RhBi2 (I4/mcm); ML-r2SCAN; absorption cross section per unit volume of a small sphere in water from 400 to 700 nm: 12.2 μm²/μm³
PbTi2 (No. 139); ML-r2SCAN; vibrational free energy at 1000 K: -416 meV per atom
La8Co3Ir2 (C2/m); ML-r2SCAN; transport spin polarization Pt: 3 %
yttrium phosphate (No. 141); ML-r²SCAN+rVV10; net magnetic moment μ: 0.000 Bohr magnetons per atom
Ho2Pd2S5 (No. 2); ML-r²SCAN+rVV10; volume per atom: 20.0 A^3/atom
ZnSe2O6F2 (P-3); ML-HSE06; clamped-ion polarisability: 12.6 Å³ per formula unit
InIrZrSr (No. 99); ML-r2SCAN; solar energy absorption of an opaque layer: 46.2 %
AlMgPu3Se7 (No. 173); ML-r²SCAN+rVV10; vibrational free energy at 50 K: 25.6 meV per atom